Surrogate-model predictions

Crystal & System & Method & Fixed-charge binding energy (q = 0) [eV] \\
\hline
4H-SiC & complex of Al on the C site and a Sc_Si substitution & surrogate HSE06 & 1.12 \\